ML estimates

ML-r2SCAN+rVV10 with HSE06 band edges run on cubic HfO2(110)/CuGaSe2(101) finished: Ev(HfO2) - Ev(CuGaSe2) = -2.81 eV
ML-r²SCAN run on Ca2WTeO8 (space group P2/c) finished: ε_elec from r2SCAN = 3.65